These calculated values have been blurred a little, so none is exact

A complex of the O vacancy and a vacant O site in α-Al2O3 was studied in approximate HSE06, where its thermodynamic -1/-2 level above the valence band equals 7.62 eV.

Within approximate HSE06, In in place of one Si atom paired with Se replacing a Si atom in diamond cubic Si is found to have a transition level above valence band (+1/0) of 0.78 eV.

Carbon replacing an oxygen atom paired with calcium at a hafnium site in monoclinic HfO2 was studied in approximate HSE06, where its ε(-1/-3) referenced to the valence band edge equals 3.74 eV.